Estimates for ideal, clean interfaces

- P6/mmm LaZn5(0001) on Pa-3 PdSb2(100): ML-estimated r2SCAN+rVV10 work per unit area to separate the interface into two free surfaces 1.8 J/m²